Machine-learning estimates for materials that may not exist.

| Crystal | Space group | Theory | Hole mass [m_e] |
|---|---|---|---|
| C$_{10}$H$_{4}$O$_{9}$Mg$_{2}$ | C2/c, no. 15 | ML-r²SCAN+rVV10 | 8.1 |
| GaCrS$_{3}$ | Cmc2$_{1}$, no. 36 | ML-r²SCAN+rVV10 | 1.51 |